All results below come from a machine-learned surrogate that estimates what the named method would give; none is a calculation or measurement. Some random noise has been added.

Estimated film-substrate work of separation (including relaxation, with the impurity remaining on the surface where it is more stable) for the Sn(100)/HfGeO4(001) (scheelite structure) interface after the addition of a sheet density of 4.3e14 B atoms per cm² (remark: not checked against measurements) (estimated r2SCAN): 0.7 J/m2.
Note on Pt(001) on Li2O(110) (antifluorite structure) with 7.9 atoms of Cl per square nanometre trapped beneath the film (remark: not checked against measurements): relaxed work of separation (cost per unit area of detaching the film, with the impurity on the more favourable face) with estimated r2SCAN is about 0.3 J/m2.
Modelling a layer of Pd(001) on a substrate of PtCoO2(01-12) (delafossite structure) with Cl impurities at 5.8e14 cm⁻² sandwiched between them (remark: not checked against measurements) with estimated r2SCAN, one finds that the relaxed work of adhesion is about 0.4 J/m2.
Evaluating the relaxed separation energy per unit area for rhombohedral perovskite-type LaAlO3(10-14) covered first with B at a coverage of 0.20 ML and then with Ru(0001) (remark: not checked against measurements) with estimated r2SCAN gives 1.5 J/m2.
The table lists the estimated r2SCAN+rVV10 relaxed work of separation (impurity left on the energetically preferred surface) for rhombohedral trifluoride-type AlF3(10-10) coated with Ta(110), with an amount of C equivalent to 0.94 ML at the boundary (remark: this method failed a lab check: a work of adhesion's change between two substrates) as 1.4 J/m2.
Result for AgMg(110) bonded to fluorite-type CoSi2(111) with N at a coverage of 0.38 ML in between (remark: not checked against measurements), estimated r2SCAN level, relaxed film-substrate work of separation: about 2.3 J/m².
Checked the estimated r2SCAN+rVV10 film-substrate work of separation (including relaxation, with the impurity remaining on the surface where it is more stable) for the Sr(111)/V2C(111) (ζ-Fe2N structure) junction incorporating O at 10.5 atoms per nm² (remark: this method has passed no lab check, and failed one on pairs that react) and got 2.0 J/m².
System: Mo(110) in contact with Ti-ended aluminium diboride-type TiB2(0001) across an interface containing B at an areal density of 11.1 nm^-2 (remark: this method has passed no lab check, and failed one on pairs that react); functional: estimated r2SCAN+rVV10; impurity-modified work of separation: 5.8 J/m2.
With exchange and correlation described by estimated r2SCAN+rVV10, the relaxed work of separation (impurity left on the energetically preferred surface) for the interface between In(101) and Co2Si-type Ni2Si(210) containing 1.25 ML of Cl (remark: this method has passed no lab check, and failed one on pairs that react) is 0.5 J/m².
For a system consisting of the Ag(111)/Hf-ended HfB2(0001) (aluminium diboride structure) boundary decorated with 1/3 ML of O (remark: this method has passed no lab check, and failed one on pairs that react), the estimated r2SCAN+rVV10 relaxed interfacial work of separation is about 1.90 J/m².
